ML-r2SCAN predicts that monoclinic La2Zr3Ta6CdO25 (C2) has a longitudinal speed of sound of 5.93 km s⁻¹.
ML-r2SCAN predicts that tetragonal Y2MgZnCoC3 (P4/mmm) has a R at λ = 633 nm of 42.4 %.
ML-HSE06 gives triclinic C30H24CdN4O8 (P-1) an estimated lowest direct bandgap of 3.45 eV.
ML-r2SCAN gives orthorhombic Ca3Ga2N4 (P212121) a conduction-band effective mass along c of 0.30 m_0.